Calculated results with some random noise added

{"formula": "diamond cubic Si", "sg": "Fd-3m", "case": "Au on Si's site next to C on Si's site", "xc": "approximate hybrid DFT (HSE06)", "binding energy (positive if they attract) (Au_Si(+1) + C_Si(0) → Au_Si–C_Si(+1)) [eV]": 1.45}
{"formula": "InGaAs2", "sg": "P-4m2", "case": "migration of the O interstitial, ordered zinc-blende, net charge 0", "xc": "approximate DFT (r2SCAN)", "migration barrier (within the (0 0 1) plane) [eV]": 1.05}
{"formula": "4H-silicon carbide", "case": "F-Sc pair (FC–ScSi)", "xc": "approximate hybrid DFT (HSE06)", "binding energy (positive if they attract) (F_C(+3) + Sc_Si(-1) → F_C–Sc_Si(+2)) [eV]": 2.87}
{"formula": "zinc-blende indium(III) phosphide", "sg": "F-43m", "case": "Sn-H pair (Sn_In–H_i)", "xc": "approximate hybrid DFT (HSE06)", "binding energy (positive if they attract) (between neutral defects) [eV]": 1.02}
{"formula": "wurtzite AlN", "sg": "P63mc", "case": "Zn on Al's site next to a vacancy of Al", "xc": "approximate hybrid DFT (HSE06)", "remark": "Zn_Al–v_Al can rearrange into a lower defect", "transition level above valence band (-1/-2) [eV]": 2.49}
{"formula": "HfZrO4 (HZO)", "sg": "Pc", "case": "F-Ta pair (FO–TaHf), an ordered alloy", "xc": "approximate hybrid DFT (HSE06)", "binding energy (positive if they attract) (F_O(+1) + Ta_Hf(+1) → F_O–Ta_Hf(+2)) [eV]": -0.43}
{"formula": "monoclinic hafnium dioxide", "case": "Ca-N pair (CaHf–NO)", "xc": "approximate hybrid DFT (HSE06)", "transition level above valence band (0/-2) [eV]": 2.28}
{"formula": "α-quartz SiO2", "sg": "P3221", "case": "Ge on Si's site next to Ge on Si's site", "xc": "approximate hybrid DFT (HSE06)", "remark": "Ge_Si–Ge_Si(-2) has rearranged away from the named sites; some electrons of Ge_Si–Ge_Si(-2) may be the host's own; the host may rearrange around Ge_Si–Ge_Si(-2)", "binding energy (positive if they attract) (Ge_Si(-1) + Ge_Si(-1) → Ge_Si–Ge_Si(-2)) [eV]": 0.65}